Estimated by a model fitted to DFT

[ML-HSE06] zinc-blende GaAs, Nb_Ga-Re_Ga complex: pair binding energy at total charge +2 = 0.1 eV
[estimated HSE06] wurtzite AlN (P63mc), Fe_Al substitutional defect as a nearest neighbour of substitutional Ge on the Al site: binding energy (positive if they attract) (Fe_Al(0) + Ge_Al(+1) → Fe_Al–Ge_Al(+1)) = -0.01 eV